# Properties predicted by machine learning (not simulated directly)

a-Ga0.45Si0.14Se0.18S0.23 / ML-r2SCAN+D3 (remark: a learned potential made the glass) / estimated E_g excluding tail states 1.9 eV